Surrogate-model predictions

{"formula": "zinc telluride (ZnTe)", "case": "selenium diffusing interstitially, +2 charge state", "xc": "ML-predicted r2SCAN", "migration barrier [eV]": 0.65}
{"formula": "3C-carborundum", "case": "diffusion of silicon-site oxygen via silicon vacancies, +2 charge state", "xc": "ML-r2SCAN", "migration barrier [eV]": 7.22}
{"formula": "cuprite red copper oxide", "case": "cobalt diffusing interstitially, +1 charge state", "xc": "ML-HSE06", "migration barrier [eV]": 0.68}
{"formula": "fluorite-type calcium difluoride", "case": "silicon diffusing interstitially, +2 charge state", "xc": "ML-HSE06", "migration barrier [eV]": 1.72}
{"formula": "gallium mononitride (GaN)", "case": "fluorine diffusing interstitially, +1 charge state", "xc": "estimated HSE06", "migration barrier [eV]": 2.18}
{"formula": "orthorhombic disilicon dinitride oxide", "case": "tin diffusing interstitially, +4 charge state", "xc": "ML-predicted HSE06", "migration barrier [eV]": 1.42}
{"formula": "tetragonal zirconium(IV) oxide", "case": "arsenic diffusing interstitially, -1 charge state", "xc": "ML-predicted r2SCAN", "migration barrier [eV]": 0.89}
{"formula": "GaSb", "sg": "F-43m", "case": "Sr migration by the vacancy mechanism, zinc-blende, on Ga's site, paired with a vacancy of Ga, charge -4", "xc": "ML-estimated r2SCAN", "migration barrier [eV]": 2.23}
{"formula": "BAs", "sg": "F-43m", "case": "Be migration by the interstitial mechanism, zinc-blende, charge 0", "xc": "ML-estimated r2SCAN", "migration barrier [eV]": 0.89}
{"formula": "ordered ferroelectric hafnium zirconate", "case": "manganese diffusing interstitially, +3 charge state", "xc": "ML-estimated r2SCAN", "migration barrier [eV]": 2.21}
{"formula": "rhombohedral lanthanum aluminium oxide", "case": "strontium diffusing interstitially, +2 charge state", "xc": "surrogate HSE06", "migration barrier [eV]": 1.62}
{"formula": "AlN", "sg": "P63mc", "case": "As migration by the interstitial mechanism, wurtzite, charge +3", "xc": "ML-HSE06", "migration barrier [eV]": 1.64}
{"formula": "garnet Y3Al5O12", "case": "tin diffusing interstitially, +2 charge state", "xc": "ML-predicted r2SCAN", "migration barrier [eV]": 1.14}
{"formula": "zinc-blende ZnS", "case": "diffusion of zinc-site silicon via zinc vacancies, neutral", "xc": "surrogate HSE06", "migration barrier [eV]": 2.28}
{"formula": "anatase titanium(IV) oxide", "case": "diffusion of titanium-site zinc via titanium vacancies, -4 charge state", "xc": "surrogate HSE06", "migration barrier [eV]": 2.31}
{"formula": "zinc monoxide (ZnO)", "case": "diffusion of oxygen-site nitrogen via oxygen vacancies, +3 charge state", "xc": "surrogate HSE06", "migration barrier [eV]": 1.55}
{"formula": "GaP", "sg": "F-43m", "case": "Y migration by the vacancy mechanism, zinc-blende, on Ga's site, paired with a vacancy of Ga, charge -3", "xc": "ML-predicted HSE06", "migration barrier [eV]": 2.37}
{"formula": "rutile germanium(IV) oxide", "case": "arsenic diffusing interstitially, +1 charge state", "xc": "surrogate r2SCAN", "migration barrier [eV]": 0.77}
{"formula": "rutile tin(IV) oxide", "case": "palladium diffusing interstitially, +3 charge state", "xc": "ML-predicted HSE06", "migration barrier [eV]": 0.86}
{"formula": "CdTe", "sg": "F-43m", "case": "Ta migration by the interstitial mechanism, zinc-blende, charge +4", "xc": "surrogate r2SCAN", "migration barrier [eV]": 1.57}
{"formula": "titanium(III) nitride (TiN)", "case": "diffusion of nitrogen-site tungsten via nitrogen vacancies", "xc": "surrogate r2SCAN", "migration barrier [eV]": 3.87}
{"formula": "copper (Cu)", "case": "diffusion of copper-site zinc via copper vacancies", "xc": "surrogate r2SCAN", "migration barrier [eV]": 0.84}
{"formula": "β-trisilicon tetranitride", "case": "palladium diffusing interstitially, +2 charge state", "xc": "ML-r2SCAN", "migration barrier [eV]": 0.4}
{"formula": "HfO2", "sg": "Pca21", "case": "Pd migration by the interstitial mechanism, polar orthorhombic, charge +1", "xc": "ML-estimated r2SCAN", "migration barrier [eV]": 1.88}
{"formula": "indium monophosphide (InP)", "case": "diffusion of phosphorus-site carbon via phosphorus vacancies, +2 charge state", "xc": "ML-estimated r2SCAN", "migration barrier [eV]": 2.21}
{"formula": "zircon-type hafnium(IV) silicate", "case": "diffusion of oxygen-site tellurium via oxygen vacancies, +1 charge state", "xc": "ML-predicted r2SCAN", "migration barrier [eV]": 3.82}
{"formula": "Si", "sg": "Fd-3m", "case": "H migration by the vacancy mechanism, diamond-cubic, on Si's site, paired with a vacancy of Si, charge 0", "xc": "ML-predicted r2SCAN", "migration barrier [eV]": 1.77}
{"formula": "bixbyite yttrium sesquioxide", "case": "chlorine diffusing interstitially, +1 charge state", "xc": "surrogate r2SCAN", "migration barrier [eV]": 1.58}
{"formula": "germanium (Ge)", "case": "manganese diffusing interstitially, +3 charge state", "xc": "ML-r2SCAN", "migration barrier [eV]": 0.69}
{"formula": "zinc monoselenide (ZnSe)", "case": "diffusion of zinc-site germanium via zinc vacancies, neutral", "xc": "estimated r2SCAN", "migration barrier [eV]": 1.81}
{"formula": "LiTaO3", "sg": "R3c", "case": "Ar migration by the interstitial mechanism, rhombohedral, charge 0", "xc": "ML-HSE06", "migration barrier [eV]": 0.93}
{"formula": "TaC", "sg": "Fm-3m", "case": "S migration by the vacancy mechanism, rock-salt, on Ta's site, paired with a vacancy of Ta", "xc": "ML-estimated r2SCAN", "migration barrier [eV]": 4.78}